| Compound | Space group | Case | Functional | Remark | Result |
|---|---|---|---|---|---|
| Y3GaSi3 | Imm2 | (1 3 0) surface plane | ML-r2SCAN meta-GGA | - | E_surf 1.1 J/m² |
| NaGa3Si2N6 | P31m | - | ML-r²SCANh | - | high-frequency dielectric constant 4.5 |
| AuPb2/Ge(001) Schottky junction | - | - | ML-r²SCAN with HSE06 band edges | this method failed a lab check | electron injection barrier 0.7 eV |
| Y2Be2O5 | C2/c | at 300 K | ML-r2SCAN meta-GGA | - | lattice thermal conductivity κ_pure of isotopically pure material 3.2 W/(m K) |
| Ti3Nb4V8Rh | Cmcm | - | ML-r2SCAN meta-GGA | - | plasma frequency ωp 3.3 eV |
| lanthanum zirconate pyrochlore | - | N atom occupying an O lattice site (NO) | ML-r²SCAN with HSE06 band edges | further charges may be stable | acceptor level (-/0) above Ev 1.9 eV |
| VGa2 | Pnma | Ga vacancy migration, ion charge: -2, path: the easiest | ML-r²SCAN+U on a learned potential's paths | - | migration energy barrier 0.5 eV |
| amorphous As19Ge26S55 | - | - | ML-HSE06 hybrid DFT | a learned potential made the glass | predicted energy gap excluding band tails 2.6 eV |
| Mg3ZnO4 | I4/mmm | - | ML-r²SCAN+rVV10 | - | CBM effective mass 0.3 m_e |
| K2PdTeO6 | P-31c | - | ML-r2SCAN meta-GGA | - | ΔHf -1.3 eV per atom |
| ZnPbF6 | R-3 | Mn atom occupying a Pb lattice site (MnPb), in the growth that favours it most | ML-r²SCAN with HSE06 band edges | further charges may be stable | formation energy with the Fermi level at midgap 0.1 eV |
| Zn0.4375Cd0.125Mg0.4375S0.125Se0.8125Te0.0625–In0.4375Al0.5625As0.8125P0.1875 heterointerface, pseudomorphic on InP(001) | - | - | ML-HSE06 + spin-orbit coupling | this method failed a lab check | valence band offset of the first layer with respect to the second layer -0.8 eV |